Dy2Zn17 (R-3m); ML-r²SCAN; ρ(300 K) 15.7 μΩ·cm
trigonal V6C5(0001)/orthorhombic Ag2GeO3(011); ML-r2SCAN+rVV10 with HSE06 band edges (remark: this method failed a lab check); n-type barrier height -0.09 eV
a-Ti64Co26Pd10; ML-r²SCAN (remark: a learned potential made the glass; the modulus is about 15% above a fully relaxed glass's); modulus of elasticity 104 GPa
Ni2CoVSb3 (C2/m); ML-r²SCAN; bulk modulus B0 109 GPa